Estimated by a model fitted to DFT

Q: What does surrogate HSE06 give for a vacancy left by a missing Al atom paired with B on the Al sublattice at nearest-neighbour distance in sapphire (Al2O3) (remark: shallow levels aren't counted)?
A: The -1/-2 level below the conduction band minimum is 6.26 eV.

Q: What does ML-estimated r2SCAN give for the +1 state of mobile interstitial Bi in anatase TiO2?
A: The hopping barrier for long-range diffusion is 1.03 eV.

Task: estimate the ML-HSE06 result for the Hf_Si–V_Si complex [0] in SiC (4H).
Answer: migration barrier 5.38 eV

Task: estimate the estimated HSE06 result for P on Te's site next to interstitial Be in ZnTe [F-43m].
Answer: pair binding energy at total charge +1 1.24 eV

Q: What does estimated HSE06 give for a complex of a Cl_O substitution and a carbon atom at an interstitial site in MgO [Fm-3m]?
A: The binding energy for Cl_O(+1) + C_i(+1) → Cl_O–C_i(+2) is -0.48 eV.

Task: estimate the ML-HSE06 result for tin substituting for indium beside a sulfur atom occupying an oxygen site in bixbyite In2O3 [Ia-3] (remark: shallow levels aren't counted).
Answer: distance of the +5/+3 level below the conduction band 2.08 eV

Task: estimate the ML-HSE06 result for the nearest-neighbour configuration of interstitial O and a single Li interstitial in germanium.
Answer: association energy for Li_i(+1) + O_i(0) → Li_i–O_i(+1) 0.38 eV

Q: What does surrogate HSE06 give for the nearest-neighbour configuration of the H interstitial and substitutional Te on the S site in 2H-MoS2 [P63/mmc]?
A: The neutral complex dissociation energy is -0.01 eV.

Q: What does ML-predicted HSE06 give for a nearest-neighbor pair of Cd substituting for Si and B replacing a Si atom in α-quartz SiO2?
A: The charge-neutral pair binding energy is 1.72 eV.

Task: estimate the ML-HSE06 result for Se on the O sublattice next to substitutional Ge on the Ga site in β-Ga2O3 [C2/m] (remark: shallow levels aren't counted).
Answer: E(+3/+1) − E_VBM 0.97 eV

Task: estimate the ML-estimated HSE06 result for W migration by the interstitial mechanism in ZnS [F-43m] (zinc-blende, charge 0).
Answer: hopping barrier for long-range diffusion 1.25 eV

Task: estimate the ML-estimated HSE06 result for one Y atom in place of a host Si atom and La on the Si sublattice on neighbouring sites in β-Si3N4 [P63/m].
Answer: binding energy (positive if they attract) (La_Si(0) + Y_Si(0) → La_Si–Y_Si(0)) 0.81 eV

Q: What does surrogate HSE06 give for the Sb_Ga-V_Ga pair in wurtzite GaN (remark: shallow levels aren't counted)?
A: The transition level above valence band (+2/+1) is 0.5 eV.

Task: estimate the estimated HSE06 result for the Mg-on-Hf substitution directly beside Be at a site normally held by Hf in monoclinic HfO2 [P21/c].
Answer: binding energy of the pair in charge state +1 1.31 eV

Task: estimate the ML-HSE06 result for strontium replacing a zinc atom next to a vacancy on the selenium site in zinc-blende ZnSe.
Answer: binding energy with the Fermi level at the valence band's top 0.66 eV

Q: What does estimated r2SCAN give for the -1 state of vacancy-assisted Mn on Cd sites (with V_Cd) in CdTe (zinc-blende)?
A: The activation energy for migration is 1.25 eV.

Task: estimate the surrogate HSE06 result for a single Ge interstitial and Al substituting for Ge side by side in SiGe, ordered as zinc blende (the real alloy is random) (remark: shallow levels aren't counted).
Answer: +1/-1 ionization level above the VBM 0.93 eV

Task: estimate the estimated HSE06 result for substitutional O on the C sublattice next to interstitial Ni in C [Fd-3m].
Answer: binding energy of the pair in charge state 0 2.72 eV

Task: estimate the ML-estimated r2SCAN result for the interstitial Al atom carrying total charge -1 in GeO2 [P3121] (α-quartz).
Answer: migration energy 1.9 eV

Q: What does ML-HSE06 give for the La monovacancy with one Be atom in place of a host Al atom as its nearest neighbour in rhombohedral LaAlO3 [R-3c]?
A: The binding energy (positive if they attract) (Be_Al(0) + v_La(-1) → Be_Al–v_La(-1)) is 1.05 eV.

Task: estimate the ML-estimated HSE06 result for the Br_F-Cl_F complex in fluorite CaF2 (remark: shallow levels aren't counted).
Answer: 0/-1 charge-state transition energy above the VBM 9.21 eV

Q: What does ML-estimated HSE06 give for a vacancy on the Zr site beside P substituting for Zr in HfZrO4 [Pc] (an ordered alloy)?
A: The binding energy of the pair in charge state -5 is 0.25 eV.

Task: estimate the estimated HSE06 result for a boron vacancy beside substitutional potassium on the boron sublattice in BN [F-43m] (remark: shallow levels aren't counted).
Answer: ε(0/-1) − E_V 2.2 eV

Q: What does ML-estimated HSE06 give for a complex of an Y_In substitution and a Na atom at an interstitial site in zinc-blende InP?
A: The binding energy (positive if they attract) (Y_In(0) + Na_i(+1) → Y_In–Na_i(+1)) is 0.04 eV.